Neural-network predictions for possibly hypothetical materials (not calculations).

ML-r2SCAN+rVV10 run on MgPb4Se5 in I4/mmm finished: hole mass (in the ab plane) = 0.17 m_e